Surrogate-model predictions

4H-SiC (space group P63mc), O on C's site next to S on Si's site / ML-predicted HSE06 / binding energy (O_C (q = +1) + S_Si (q = +1) → (O_C-S_Si) (q = +2), energy cost of separating the pair): 2.16 eV
GaN, complex formed by Ca substituting for Ga and Br substituting for N / surrogate HSE06 / binding energy (Fermi energy at mid-gap, energy cost of separating the pair): 1.2 eV
wurtzite AlN (space group P63mc), As on Al's site next to Zr on Al's site / estimated HSE06 / binding energy (As_Al (q = 0) + Zr_Al (q = 0) → (As_Al-Zr_Al) (q = 0), energy cost of separating the pair): 1 eV
HfO2 (space group Pca21), F on O's site next to Lu on Hf's site / ML-predicted HSE06 / binding energy (F_O (q = +1) + Lu_Hf (q = -1) → (F_O-Lu_Hf) (q = 0), energy cost of separating the pair): 0.42 eV
MgO, complex formed by H in an interstitial position and P substituting for O / surrogate HSE06 / binding energy (P_O (q = +3) + H_i (q = +1) → (P_O-H_i) (q = +4), energy cost of separating the pair): -0.41 eV
corundum (Al2O3), complex formed by Fe in an interstitial position and Fe substituting for Al / ML-estimated HSE06 / binding energy (Fermi energy at the conduction band edge, energy cost of separating the pair): 0.93 eV